Surrogate-model predictions

{"compound": "Fm3̄m NdTe(100)/Fm3̄m RbF(100)", "method": "surrogate r2SCAN+rVV10", "remark": "this method failed a lab check: work of separation", "work of separation [J/m²]": 0.3}
{"compound": "P4/nmm AcOBr(001)/R3̄m Ca₂PI(101̄4)", "method": "surrogate r2SCAN+rVV10", "work of separation [J/m²]": 0.5}
{"compound": "Ti(0001)/MgSiN₂(100) stack", "method": "surrogate r2SCAN+rVV10", "remark": "this method failed its lab check", "work of separation [J/m²]": 3}
{"compound": "C2/m Pt₃Si(101̄)/Pnma Sb₂S₃(101)", "method": "surrogate r2SCAN+rVV10", "remark": "this method failed a lab check: work of separation", "work of separation [J/m²]": 1.1}
{"compound": "Pm3̄m LaZn(111)/Im3̄m Nb(110)", "method": "surrogate r2SCAN+rVV10", "work of separation [J/m²]": 2.6}
{"compound": "Fm-3m Cu(110) on R-3m NaInSe2(10-14)", "method": "surrogate r2SCAN+rVV10", "remark": "this method failed a lab check: work of separation", "work of separation [J/m²]": 1.2}
{"compound": "Im3̄m V(110)/Pbcn Rh₂S₃(010)", "method": "surrogate r2SCAN+rVV10", "remark": "this method failed a lab check: work of separation", "work of separation [J/m²]": 4.3}
{"compound": "Pm3̄m ScRh₃(110)/Fm3̄m Na₂S(111)", "method": "surrogate r2SCAN+rVV10", "remark": "this method failed a lab check: work of separation", "work of separation [J/m²]": 1.2}
{"compound": "P3̄m1 Ho₂O₂Se(0001)/Cmcm BaPdS₂(010)", "method": "surrogate r2SCAN+rVV10", "work of separation [J/m²]": 0.5}
{"compound": "R3̄m KDyS₂(101̄4)/R3̄m KPrS₂(101̄4)", "method": "surrogate r2SCAN+rVV10", "work of separation [J/m²]": 1.2}
{"compound": "P6/mmm YSi₂(101̄0)/P6/mmm LaCu₂(101̄0)", "method": "surrogate r2SCAN+rVV10", "work of separation [J/m²]": 2.8}
{"compound": "P4mm BaTiO₃(210)/I4/mmm Bi₂O₂Te(103)", "method": "surrogate r2SCAN+rVV10", "work of separation [J/m²]": 1.2}
{"compound": "Fd-3m YIr2(100) on I41/a SrMoO4(001)", "method": "surrogate r2SCAN+rVV10", "remark": "this method failed a lab check: work of separation", "work of separation [J/m²]": 1.7}
{"compound": "P63/mmc InGaO3(0001) on Fdd2 PdF4(110)", "method": "surrogate r2SCAN+rVV10", "work of separation [J/m²]": 1.9}
{"compound": "R3̄m MgB₉N(0001)/P6₃/mmc WS₂(0001)", "method": "surrogate r2SCAN+rVV10", "work of separation [J/m²]": 0.4}
{"compound": "Pm3̄m TiRu(111)/Imm2 Cu₂GeTe₃(101)", "method": "surrogate r2SCAN+rVV10", "work of separation [J/m²]": 3.4}